| Crystal | Symmetry | Method | Result |
|---|---|---|---|
| NbAs3O8 | Pc, #7 | ML-r2SCAN0 | formation enthalpy -1.75 eV per atom |
| Sn3Te2Se | P-3m1, #164 | ML-HSE06 | estimated band-gap energy 0.00 eV |